According to ML-r²SCAN+rVV10, AlBr₄LaRe (space group C2/m) has an energy separation to the next valence band of the same spin of 0.11 eV.

According to ML-r²SCAN+U, MnNiO₈Pr₂Zr (space group P1) has an energy separation to the next valence band of the same spin of 0.08 eV.

According to ML-r2SCAN meta-GGA, CoCsRhS₃ (space group P2₁/m) has an energy separation to the next valence band of the same spin of 0.03 eV.

According to ML-r2SCAN meta-GGA, Sr3RuO5 (space group C2/c) has an energy separation to the next valence band of the same spin of 0.01 eV.